Values estimated by a neural network for materials that may not exist (not calculations):

Compound	Symmetry	Case	Functional	Remark	VBM depth below vacuum [eV]
KV(SO₄)₂(011̄8)	R3̄	from the bulk band edges	ML-HSE06	-	7.80
strontium manganese oxide (Sr₂₆MnO₂₇)	Fm3̄m	(100) surface, from the bulk band edges	ML-HSE06	-	3.82
GdZnAsO(211)	P4/nmm	from the bulk band edges	ML-HSE06	-	4.29
barium manganese oxide (BaMn₃O₄)	Pmmm	(111) surface, from the bulk band edges	ML-HSE06	-	3.67
KCd₂(SO₄)₂(OH)₂(001)	C2/m	from the bulk band edges	ML-HSE06	-	7.99
Hg2Nb2O7	P-1	(100) surface, from the bulk band edges	ML-HSE06	-	7.76
BaSeO₃(100)	Pnma	from the bulk band edges	ML-HSE06	-	6.41
intermetallic ThPdSn(100)	F4̄3m	from the bulk band edges	ML-r2SCAN	-	4.07
intermetallic VIrSn(100)	F4̄3m	from the bulk band edges	ML-r2SCAN	-	4.58
NaPrP₂S₆(111̄)	P2₁/c	from the bulk band edges	ML-r2SCAN+rVV10	4f levels left out	6.23
SrSiO₃(100)	C2/c	from the bulk band edges	ML-r2SCAN	-	5.99
Ba2SrAs2	P21/c	(010) surface, from the bulk band edges	ML-r2SCAN	-	2.92
ordered CsGaTe₀.₅S₁.₅(011)	P1̄	from the bulk band edges	ML-r2SCAN+rVV10	-	4.81
CuSiO₃(001)	Pbcm	from the bulk band edges	ML-r2SCAN+U	-	7.04
Al₄SnSb₂Te(110)	I4̄2m	from the bulk band edges	ML-r2SCAN+rVV10	-	5.01
thallium uranium fluoride (Tl₂UF₇)	C2/c	(301) surface, from the bulk band edges	ML-r2SCAN+U	-	7.13
CaMn10O14	Cmcm	(101) surface, from the bulk band edges	ML-HSE06	-	4.95
thallium bismuth gallium oxide (TlBi₇Ga₁₆O₃₆)	Pm	(010) surface, from the bulk band edges	ML-HSE06	-	7.19
hafnium oxide (HfO₂)	R3̄m	(0001) surface, from the bulk band edges	ML-r2SCAN+rVV10	-	7.90
Lu₂MgTeSO₂(001)	Pnma	from the bulk band edges	ML-HSE06	-	5.87
SrZnF4	I41/a	(001) surface, from the bulk band edges	ML-HSE06	-	9.99
lanthanum magnesium vanadium oxide (LaMgVO₅)	P2₁/c	(102̄) surface, from the bulk band edges	ML-HSE06	-	7.82
ordered Ga₀.₅Al₁.₅Te₃(100)	P2₁	from the bulk band edges	ML-r2SCAN+rVV10	-	5.49
Bi₆Sb₂Rh₂S₉(101)	P2₁/m	from the bulk band edges	ML-HSE06	-	5.14
MgFeAs₂O₇(121)	P2₁/c	from the bulk band edges	ML-HSE06	-	6.69
nickel rhodium oxide (NiRh₂O₄)	I4₁md	(100) surface, from the bulk band edges	ML-r2SCAN	-	4.97
Lu₁₆O₁₆TeSe₇(010)	P1	from the bulk band edges	ML-HSE06	-	5.29
Ca₂OTe(001)	I4̄2d	from the bulk band edges	ML-HSE06	-	5.09
malayaite (CaSnSiO₅)	-	(100) surface, from the bulk band edges	ML-HSE06	-	7.98
GdLaO3	R-3c	(11-20) surface, from the bulk band edges	ML-r2SCAN	-	5.02
sodium lithium bismuth oxide (Na₂LiBiO₄)	P1̄	(011̄) surface, from the bulk band edges	ML-HSE06	-	6.51
C18H20Cu2Zr2Ga2O4Se2	P-1	(10-1) surface, from the bulk band edges	ML-HSE06	-	5.41